Estimated by a model fitted to DFT

ML-r2SCAN run on 3C-SiC, -4 state of Mg substituting Si and migrating via a Si vacancy finished: rate-limiting migration barrier = 3.91 eV